## Mg2ZnTe3 in I-4m2
ML-r2SCAN meta-GGA results
bulk modulus K: 41 GPa

## AlCuY2Ge2 in I4mm
ML-r2SCAN meta-GGA results
bulk modulus K: 92 GPa

## Ga3InV3Sr5 in C2/m
ML-r2SCAN meta-GGA results
bulk modulus K: 34 GPa

## V3Sc2O8 in P41
ML-r2SCAN meta-GGA results
bulk modulus K: 189 GPa

## Pa2CuAu3 in Imm2
ML-r2SCAN meta-GGA results
bulk modulus K: 135 GPa

## Mg2Si5O12 in Pmma
ML-r2SCAN meta-GGA results
bulk modulus K: 53 GPa

## InPt2Ac in P63/mmc
ML-r2SCAN meta-GGA results
bulk modulus K: 99 GPa

## Ir3Zn2Al in Pmc21
ML-r2SCAN meta-GGA results
bulk modulus K: 232 GPa

## TaNi2FeN in P4/mmm
ML-r2SCAN meta-GGA results
bulk modulus K: 243 GPa

## W5MoZr2Mg2HfNa in P-6m2
ML-r2SCAN+rVV10 results
bulk modulus K: 94 GPa

## YAu2Ag in R-3m
ML-r2SCAN meta-GGA results
bulk modulus K: 100 GPa

## HfCr2Cu2Sb2Se6 in P1
ML-r2SCAN meta-GGA results
bulk modulus K: 55 GPa